# Machine-learning estimates for materials that may not exist (not simulated directly)

When TlAg3Be4Cl12 (R32) is calculated with ML-r2SCAN+rVV10 shifted to the HSE06 gap, the onset of direct absorption at 10 per μm is 6.08 eV.
When the magnesium nitride MgN (C2/m) is calculated with ML-r2SCAN shifted to the HSE06 gap, the onset of direct absorption at 10 per μm is 2.30 eV.
We ran ML-r2SCAN+rVV10 shifted to the HSE06 gap on TlTcH2PtBr9 (C2/c) and found that its onset of direct absorption at 10 per μm is 2.53 eV.
We ran ML-r2SCAN+U+rVV10 shifted to the HSE06 gap on SbBr2 (P2_1/m) and found that its onset of direct absorption at 10 per μm is 2.39 eV.
We ran ML-r2SCAN shifted to the HSE06 gap on the yttrium magnesium gallium sulfide Y3Mg3Ga5S15 (I4_1/acd) and found that its onset of direct absorption at 10 per μm is 3.99 eV.
We ran ML-r2SCAN+U shifted to the HSE06 gap on Li2Ni3FeSc2O8 (C2) and found that its onset of direct absorption at 10 per μm is 4.52 eV.
When Cs4U3S3O20 (P1) is calculated with ML-r2SCAN shifted to the HSE06 gap + SOC, the onset of direct absorption at 10 per μm is 4.84 eV.
When Ba2InSbO6 (P-3m1) is calculated with ML-r2SCAN shifted to the HSE06 gap, the onset of direct absorption at 10 per μm is 4.94 eV.